Machine-learning estimates, not calculations

| compound | theory | remark | work of separation [J m-2] |
|---|---|---|---|
| P42/mnm MgF2(101) on P21 Te2O5(10-1) | ML-r²SCAN+rVV10 | - | 1.13 |
| HoRh(110) on K2PtS2(011) | ML-r²SCAN+rVV10 | this method failed a lab check: work of separation | 0.97 |
| Fd-3m LuIr2(100) on P63/mcm Nb5N6(10-10) | ML-r²SCAN+rVV10 | - | 4.32 |
| KYS2(10-14) on tetragonal BaTiO3(210) | ML-r²SCAN+rVV10 | - | 1.43 |